Estimates, from a fitted model

For each compound: ML-estimated volume per atom [Å³ per atom]; ML-estimated melting point T_m [K]
Dy0.7In0.3ClO | 17.7, 1562
lanthanum aluminum oxide (LaAl5O9) | 11.3, 2070
Ba1.92Sm0.002Nd0.038Ce0.04MgGe2O7 | 16.2, 1772
CeV2H4O9 | 11.5, 870
Ba2CuP0.4I1.6O9 | 15.6, 1231
Ta4Ge3N5 | 12.8, 1816
TbInGe2 | 22, 1218
NbCuO3F0.92Cl0.08 | 12.8, 1456
copper barium fluoride (Cu1.6Ba0.4F) | 15.4, 1117
KLaH12O8 | 9.6, 615
barium yttrium titanium sulfide (Ba6Y2Ti4S17) | 24, 1605
Gd-Hf compound Gd0.97Hf0.03 | 33, 1502
Li2SiPt3 | 13.7, 1474
KBa7Sc6Cu3S16 | 23, 1652
strontium magnesium titanium oxide (SrMgTi2O6) | 11.0, 2008
CoRhTiSn | 14.7, 1734